# Properties predicted by machine learning for possibly hypothetical materials

crystal  symmetry  system  method  remark  result
trigonal DySnSbO₆  P312, trigonal  -  ML-HSE06  4f levels left out  estimated energy band gap 4.88 eV
monoclinic LiCaBe₂(BO₃)₂F  Cc, monoclinic  -  ML-r2SCAN  -  static dielectric constant ε_0 7.7
titanium dioxide (101) (P4₂/mnm) on a tetragonal silver gallium sulfide (101) substrate  -  -  ML-r2SCAN+rVV10 with HSE06 band edges  -  band offset VBM(film) − VBM(substrate) -1.75 eV
trigonal TiCo₃Al₂  P3̄m1, trigonal  -  ML-r2SCAN  -  plasma frequency 3.07 eV
tetragonal Ta₃NbPt₄W₈  P4/nmm, tetragonal  -  ML-r2SCAN, quasi-harmonic to first order  -  α_V/3 at 300 K (r2SCAN) 5.8 ppm/°C
NbCoAg5  Cmcm  neutral Nb vacancy, Nb-rich  ML-r2SCAN+rVV10  -  formation energy E_f 1.83 eV
orthorhombic MnGe  Pnma, orthorhombic  -  ML-r2SCAN  -  B_0 82 GPa
hexagonal chromium aluminum carbide (0001) deposited on orthorhombic Ba₂ZnAs₂(010)  -  -  ML-r2SCAN+rVV10 with HSE06 band edges  this method failed a lab check  electron injection barrier 0.15 eV
triclinic NaCr₃O₈  P1, triclinic  -  ML-HSE06  -  high-frequency relative permittivity 3.94
monoclinic BiO₂  C2/c, monoclinic  -  ML-r2SCAN  -  static dielectric constant ε_0 24.2
monoclinic MgMoO₄  C2/m, monoclinic  hydrogen in an interstitial position  ML-r2SCAN with HSE06 band edges  further charges may be stable  (+/0) CTL above the VBM 3.60 eV
interface between cobalt(0001) and lanthanum gallate (100)  -  -  ML-r2SCAN+rVV10  this method failed a lab check  work of separation (WoS) 1.58 J/m^2
monoclinic RaCaCrF₇  P2₁/c, monoclinic  -  ML-r2SCAN+U  -  CBM effective mass 18.2 m_0
cubic Mo₃Ga(111) deposited on rock-salt holmium nitride (100)  -  -  ML-r2SCAN+rVV10 with HSE06 band edges  this method failed a lab check; 4f levels left out  electron injection barrier -0.17 eV
interface between niobium(110) and calcium carbonate (101̄4)  -  -  ML-r2SCAN+rVV10  this method failed a lab check  work of separation (WoS) 0.89 J/m^2
monoclinic Ca₂AgMg₃  Cm, monoclinic  neutral magnesium-site vacancy, Mg-rich  ML-r2SCAN+rVV10  -  formation energy E_f 0.86 eV